Rough figures, taken from calculations and perturbed at random.

Going by approximate HSE06+SOC, the conduction band step from GaAs0.0625Sb0.9375 to In0.9375Ga0.0625As for GaAs0.0625Sb0.9375/In0.9375Ga0.0625As on InAs(001) should be -1.11 eV.
According to approximate HSE06+SOC, the conduction band step from Hg0.0625Zn0.9375Te to Zn0.1875Cd0.8125Se for Hg0.0625Zn0.9375Te/Zn0.1875Cd0.8125Se, (001) orientation, at the in-plane lattice constant of InP equals -1.8 eV.
With exchange and correlation described by approximate HSE06+SOC, the conduction band step from Zn0.4375Cd0.5625S0.75Te0.25 to In0.4375Ga0.5625As0.8125Sb0.1875 for Zn0.4375Cd0.5625S0.75Te0.25/In0.4375Ga0.5625As0.8125Sb0.1875, (110) orientation, at the in-plane lattice constant of InP (remark: this method failed a lab check: barrier for electrons) is about -0.1 eV.
What does approximate HSE06+SOC give for the conduction band step from Al0.125Ga0.875P to Al0.9375Ga0.0625P of Al0.125Ga0.875P/Al0.9375Ga0.0625P, (001) orientation, at the in-plane lattice constant of GaP? about -0.3 eV.
